Estimated by a model fitted to DFT

* tetragonal CoSn2(100) deposited on face-centered cubic Ni(100): surrogate r2SCAN+rVV10 interface separation energy 2.6 J m⁻²
* trigonal NiTe2(0001) deposited on cubic Rb2O(100): surrogate r2SCAN+rVV10 (remark: this method failed a lab check: work of separation) interface separation energy 0.5 J m⁻²
* P6422 TaSi2(10-10) on Fm-3m YB12(110): surrogate r2SCAN+rVV10 interface separation energy 3.8 J m⁻²
* R-3 Mo3Te4(11-20) on I4/mmm Ca4P2O(001): surrogate r2SCAN+rVV10 (remark: this method failed a lab check: work of separation) interface separation energy 0.7 J m⁻²
* cubic Yb(111) deposited on monoclinic Cu6Sn5(100): surrogate r2SCAN+rVV10 interface separation energy 2.1 J m⁻²
* C2/c LaNbO4(010) on R-3m RbTmS2(10-14): surrogate r2SCAN+rVV10 interface separation energy 0.6 J m⁻²
* tetragonal Nb5Te4(100) deposited on cubic Si(111): surrogate r2SCAN+rVV10 (remark: this method failed a lab check: work of separation) interface separation energy 1.1 J m⁻²
* orthorhombic V2B3(010) deposited on orthorhombic CaCl2(010): surrogate r2SCAN+rVV10 (remark: this method failed a lab check: work of separation) interface separation energy 0.9 J m⁻²
* V(110)–TiSi(210) (FeB type) interface: surrogate r2SCAN+rVV10 (remark: this method has passed no lab check, and failed one on pairs that react) work of interfacial separation per unit area 4.1 J m⁻²
* cubic ScNiSb(110) deposited on tetragonal CsAuCl3(112): surrogate r2SCAN+rVV10 interface separation energy 1.8 J m⁻²
* trigonal HfTe2(0001) deposited on cubic TiIr3(111): surrogate r2SCAN+rVV10 interface separation energy 1.3 J m⁻²
* AlB2-type ThNi2(10-10) deposited on hexagonal Nb3Se4(10-10): surrogate r2SCAN+rVV10 interface separation energy 2 J m⁻²
* hexagonal Ti2GaC(0001) deposited on cubic PbTe(110): surrogate r2SCAN+rVV10 (remark: this method failed a lab check: work of separation) interface separation energy 2.1 J m⁻²
* C54 RuAl2(111) deposited on orthorhombic GaO2H(100): surrogate r2SCAN+rVV10 interface separation energy 1.4 J m⁻²
* P4132 Nb3Al2C(110) on P21/m HfS3(001): surrogate r2SCAN+rVV10 (remark: this method failed a lab check: work of separation) interface separation energy 2 J m⁻²
* B35 CoSn(10-10) deposited on tetragonal ZnGeAs2(110): surrogate r2SCAN+rVV10 (remark: this method failed a lab check: work of separation) interface separation energy 1.7 J m⁻²